Estimates for ideal, clean interfaces

## Cu3Au(100) grown on Re(0001)
surrogate r2SCAN+rVV10 results
separation work: 4.09 J/m^2

## Au(100) grown on Ir3Si4(100)
surrogate r2SCAN+rVV10 results
separation work: 2.7 J/m^2